Nd3ONSe2 (space group C2/m)
functional: ML-r²SCAN
ε$_{inf}$: 6.15

RbZn2AlO4 (space group I-42m)
functional: ML-HSE
ε$_{inf}$: 3.11

GaAl(PO4)2 (space group C2)
functional: ML-r²SCAN
ε$_{inf}$: 2.32

Te$_2$Na$_2$O$_7$ (space group Fd-3m, #227)
functional: ML-HSE
ε$_{inf}$: 3.51

Ra$_{16}$SbP$_7$O$_{24}$N$_8$ (space group Cm, #8)
functional: ML-r²SCAN
ε$_{elec}$ from r2SCAN: 3.59

scandium gallium arsenide ScGaAs$_2$ (space group Pna2$_1$, #33)
functional: ML-r²SCAN
ε$_{inf}$: 10.3

gadolinium tungsten oxide Gd$_2$W$_3$O$_{12}$ (space group Pbcn, #60)
functional: ML-r²SCAN
ε$_{inf}$: 2.72

C17H14ClNO5 (space group P-1)
functional: ML-HSE
ε$_{inf}$: 2.95

lanthanum manganese oxide La$_2$MnO$_5$ (space group P2$_1$/c, #14)
functional: ML-r²SCAN+U and HSE06
ε$_{inf}$: 4.97

NbKSiO$_5$ (space group P2$_1$/c, #14)
functional: ML-HSE
ε$_{inf}$: 3.32

radium strontium tin fluoride Ra$_2$SrSn$_3$F$_{18}$ (space group Fdd2, #43)
functional: ML-r²SCAN
ε$_{elec}$ from r2SCAN: 2.18

calcium manganese oxide CaMnO$_3$ (space group Pnma, #62)
functional: ML-r²SCANh
ε$_{inf}$: 7.22